Rough figures, taken from calculations and perturbed at random

The Zr_Hf substitutional defect as a nearest neighbour of the In-on-Hf substitution in monoclinic HfO2 in P21/c was studied in approximate HSE06, where its binding energy for E_F pinned at the conduction band's bottom equals -0.04 eV. Within approximate HSE06, the C_N-V_N complex in wurtzite AlN in P63mc is found to have a Fermi-level-dependent binding energy at the conduction band's bottom of -0.35 eV. Within approximate HSE06, the 1NN complex of Al on the Si sublattice with B occupying one Si site in 4H-SiC is found to have a charge-conserving binding energy for Al_Si(-1) + B_Si(0) → Al_Si–B_Si(-1) of 0.1 eV. A single Ge atom replacing Ga with C substituting for N as its nearest neighbour in wurtzite GaN was studied in approximate HSE06 (remark: the host may rearrange around C_N(+3)), where its binding energy (Fermi level at the valence band's top) equals 0.09 eV.